BAsO3 in P-1 was studied in ML-r2SCAN+rVV10 shifted to the HSE06 gap, where its Abbe number equals 40.1.